* intermetallic Pt6GaSn (I-42m): ML-DFT-r2SCAN C11 301 GPa
* strontium tantalum manganese silicide Sr3Ta2MnSi6 (Cmmm): ML-DFT-r2SCAN C11 183 GPa
* intermetallic WMn4Ga (F-43m): ML-DFT-r2SCAN C11 253 GPa
* ScTiSi (P-62m): ML-DFT-r2SCAN C11 194 GPa
* intermetallic ScCo6Sn4 (P-6m2): ML-DFT-r2SCAN C11 158 GPa
* SrV2O3(AsO4)2 (R-3m): ML-DFT-r2SCAN C11 153 GPa
* CaCsH3 (Pm-3m): ML-DFT-r2SCAN C11 56 GPa
* PFe2GeC (Cmcm): ML-DFT-r2SCAN C11 226 GPa
* yttrium rhodium germanide Y2Rh3Ge (P-3m1): ML-DFT-r2SCAN C11 189 GPa
* bismuth iron chromium oxide BiFe2CrO6 (R3): ML-r2SCAN+U+rVV10 C11 295 GPa
* CaPt2Cu3 (P6/mmm): ML-DFT-r2SCAN C11 197 GPa
* Ca4LuMnGa2Cu (Pmn21): ML-DFT-r2SCAN C11 70 GPa